{"compound": "Br₈CoHg₃", "space_group": "#166", "method": "ML-r2SCAN+U+rVV10", "energy of the next same-spin conduction band above the lowest conduction band [eV]": 0.37}